Neural-network predictions for materials that may not exist (not simulated directly)

Q: What does ML-r2SCAN + SOC give for Li8HfSe6 (Pa-3)?
A: The electronic band gap at the r2SCAN+SOC level is 3.06 eV.

Q: What does ML-r2SCAN give for Sc2Hf3Al (Cmmm)?
A: The C66 is 43.5 GPa.